Rough figures, taken from calculations and perturbed at random.

The segregation energy relative to bulk germanium that approximate r2SCAN meta-GGA assigns to Na as an interstitial at the interface of GaAs on Ge(001) (0.78×10¹⁴ per cm²) is -0.06 eV.
We report the approximate r2SCAN meta-GGA energy barrier for three-dimensional migration for V_As-mediated N_As diffusion in AlAs (#216, zinc-blende, q = +1) as about 3.1 eV.
The approximate r2SCAN+rVV10 with HSE06 band edges number for the conduction-band edge of BaS above that of LiCl of the Fm-3m BaS (100)/Fm-3m LiCl (100) heterojunction is -2.99 eV.
In the approximate HSE06+SOC description of the interface of Si1−xGex (x = 0.46875) with Si1−xSnx (x = 0.03125), strained to Si (001), the valence-band edge of Si0.53125Ge0.46875 above that of Si0.96875Sn0.03125 is 0.1 eV.
With the approximate r2SCAN meta-GGA functional, the E(solute at interface) − E(solute in bulk In0.5Ga0.5As) for Zn substituting for Ga or In at the In0.5Ga0.5As/InP(001) interface (1.43×10¹⁴/cm²) works out to 0.04 eV.
[approximate r2SCAN meta-GGA] The maximum saddle-point energy of jumps in which the solute moves for V_Ga-mediated Al_Ga diffusion in GaP (#216, zinc-blende, q = -3) is about 2.05 eV.
Note that the approximate PBE0 binding energy of the complex (positive if bound) for (F_O–La_Hf)^{×} formed from F_O^{•} + La_Hf′ for a defect pair of F replacing O and La replacing Hf in polar orthorhombic HfO2 (#29) is about 0.51 eV.
The approximate PBE0 (0/-) defect level above the top of the valence band for a defect pair of O replacing N and a vacancy on the N sublattice in beta-Si3N4 is 4.71 eV.
For the migration barrier ΔE_m in all three dimensions (upper limit) for migration of the P interstitial in Al2O3 (#12, θ-phase, q = +5) (remark: r2SCAN's barrier changed by +0.41 eV from the smaller supercell to the larger, so it may not be converged in the cell's size; In r2SCAN a form with the displaced host atom further from the guest, or the host further rearranged, lies up to 0.6 eV below the lowest compact form), the approximate r2SCAN meta-GGA value is 3.71 eV.
Density functional theory with approximate r2SCAN with HSE06 band edges puts the barrier height Φ_Bp for Ti3Pt5 on 4H-SiC(0001) (remark: this method failed its lab check) at 1.6 eV.
If approximate r2SCAN+rVV10 with HSE06 band edges is used for the Pnnm FeAs2 (101)/P4/nmm AgLaOS (001) heterojunction, the resulting conduction-band edge of FeAs2 above that of AgLaOS is -1.11 eV.
Based on approximate r2SCAN meta-GGA, the (-/2-) defect level above the top of the valence band for a defect pair of S replacing N and a vacancy on the N sublattice in 2H-AlN is estimated at about 4.72 eV.
The entry for the interface of SrHfO3 with LaLuO3, strained to LaLuO3 (001) records the approximate dielectric-dependent hybrid+SOC valence-band edge of SrHfO3 above that of LaLuO3 as -0.73 eV.
Going by approximate r2SCAN+rVV10, the unrelaxed W_sep for TiN (110)/Bi2Te3 monolayer should be 2.1 J/m².
The approximate r2SCAN meta-GGA result for the E(solute at interface) − E(solute in bulk InP) of Sn substituting for Al or In at the In0.5Al0.5As/InP(001) interface (1.43×10¹⁴/cm²) is -0.18 eV.
In approximate HSE06+SOC, the bulk-to-site segregation energy associated with the B_Ge defect at film site 5 of Ge/a-Ti0.50Ge0.50 interface sample 3 (coordination environment: 5 Ti, 3 Ge) is about 0.3 eV.
